crystal	space group	system	theory	IP [eV]
CsY2CuSe4	Cmcm	(001) facet, from the bulk band edges	ML-r2SCAN meta-GGA	4.23
LiCd2InS4	Pmn21	(010) facet, from the bulk band edges	ML-r2SCAN meta-GGA	6.49